Estimated by a model fitted to DFT

- ferroelectric orthorhombic HfO2, Si on Hf's site next to interstitial Cu: estimated HSE06 (remark: shallow levels aren't counted) transition level above valence band (+2/+1) 2.45 eV